Surrogate-model predictions for possibly hypothetical materials (not first-principles results)

[ML-r²SCAN+rVV10] amorphous Ta2O5-Al2O3-HfO2-SiO2 (molar ratio 35.2:24.8:24:16) (remark: a learned potential made the glass): formation energy = -3.15 eV atom⁻¹
[ML-r2SCAN] amorphous Fe64P21Co15 (remark: a learned potential made the glass): formation energy = -0.13 eV atom⁻¹
[ML-r²SCAN+rVV10] amorphous S36Te33As31 (remark: a learned potential made the glass): formation energy = 0.03 eV atom⁻¹
[ML-r²SCAN+rVV10] amorphous SiO2-B2O3-La2O3-Al2O3 (molar ratio 54:23.4:13.9:8.8) (remark: a learned potential made the glass): formation energy = -3.05 eV atom⁻¹
[ML-r²SCAN+rVV10] amorphous HfO2-PbO (molar ratio 88:12) (remark: a learned potential made the glass): formation energy = -3.52 eV atom⁻¹
[ML-r²SCAN+rVV10] amorphous Ta54Ti46 oxide (remark: a learned potential made the glass): formation energy = -3.13 eV atom⁻¹
[ML-r²SCAN+rVV10] amorphous Mg55Ti41Sr4 oxynitride with 41% N (remark: a learned potential made the glass): formation energy = -2.33 eV atom⁻¹
[ML-r2SCAN] amorphous Co74P14Y12 (remark: a learned potential made the glass): formation energy = -0.18 eV atom⁻¹